Estimated by a model fitted to DFT

We ran estimated r2SCAN+rVV10 on MoO3(100) with a β-Co(100) overlayer (remark: this method failed a lab check: work of separation) and found that its work of separation W_sep is 1.49 J/m2.
We ran estimated r2SCAN+rVV10 on Cs2TeCl6(110) with a t-HfO2(001) overlayer and found that its work of separation W_sep is 0.44 J/m2.
When Pnma CoB(110) on Pm-3m KMnF3(100) is calculated with estimated r2SCAN+rVV10 (remark: this method failed a lab check: work of separation), the work of separation W_sep is 1.33 J/m2.
We ran estimated r2SCAN+rVV10 on Nb3B2(111) with a CuAl2(110) overlayer and found that its work of separation W_sep is 3.86 J/m2.
We ran estimated r2SCAN+rVV10 on Ta2C(01-11) with a hexagonal Co(10-10) overlayer and found that its work of separation W_sep is 4.02 J/m2.
When RbDyO2(10-14) with a Zr2Si(101) overlayer is calculated with estimated r2SCAN+rVV10 (remark: this method failed a lab check: work of separation), the work of separation W_sep is 1.43 J/m2.
When Mo3Ga(110) with a Hf3Si2(110) overlayer is calculated with estimated r2SCAN+rVV10, the work of separation W_sep is 5.06 J/m2.
We ran estimated r2SCAN+rVV10 on BaSiF6(11-20) with a SrHg(110) overlayer (remark: this method failed a lab check: work of separation) and found that its work of separation W_sep is 0.56 J/m2.